A fitted model's guesses.

formula; space group; system; theory; remark; result
In; Fd3̄m, no. 227; isolated Si impurity; ML-DFT-r2SCAN; -; heat of solution from its element 1.14 eV
ML MoSSe (S side down)/CoSi₂(111) interface; -; -; ML-r2SCAN+rVV10; -; unrelaxed work of separation 0.41 J/m²
SiO₂–CaTa interface; -; -; ML-DFT-r2SCAN; a learned potential made the glass; unrelaxed work of separation 2.74 J/m²
LaMgTiN₃; I4mm, no. 107; -; ML-DFT-r2SCAN; -; mean electron mass 0.43 electron masses
TaGe₄PbO₁₁; C2/m, no. 12; temperature: 300; ML-DFT-r2SCAN; -; mean lattice thermal conductivity with one isotope of each element at 300 K by the Boltzmann equation in r2SCAN 1.81 W/(m K)
KLiZrCl₆; P3̄1c, no. 163; (101̄0) surface; an ML model of the study of adsorption in HSE06 (starting from r2SCAN+rVV10's structures); -; adsorption energy of CO by HSE06 -0.12 eV
Pd2PtGa; Fmmm; -; ML-DFT-r2SCAN; -; bulk modulus 189 GPa
NiBi2 on GaP(001); -; -; ML-DFT-r2SCAN; -; interface energy 0.63 J/m²
amorphous Ta52Ge36Al12 oxide; -; -; ML-r2SCAN with HSE06's shift; "a learned potential made the glass; this method failed a lab check"; estimated Tauc gap 4.96 eV
IrC; Fm3̄m, no. 225; (100) surface; ML-DFT-r2SCAN; -; adsorption energy of H by r2SCAN -0.50 eV
Rb₂Pb(SeO₃)₂; R3̄m, no. 166; (101̄1) surface; ML-DFT-r2SCAN; -; ionization potential 4.70 eV
Mg5Sc5Ag9Pt9; P-62m; -; ML-DFT-r2SCAN; -; estimated band gap 0.00 eV
MnPt₃O₈; P2₁/m, no. 11; -; ML-r2SCAN+rVV10; -; mean electron mass 1.97 electron masses
Ti₅Y₄Ag; P4/mmm, no. 123; -; ML-DFT-r2SCAN; -; estimated band gap 0.00 eV
Mo; Fm3̄m, no. 225; isolated Ca impurity; ML-DFT-r2SCAN; -; heat of solution from its element 2.89 eV
In(001) (I4/mmm)/NaHoS₂(101̄4) (R3̄m) interface; -; -; ML-r2SCAN+rVV10 with HSE06 band edges; "this method failed a lab check; 4f levels left out"; electron barrier 0.84 eV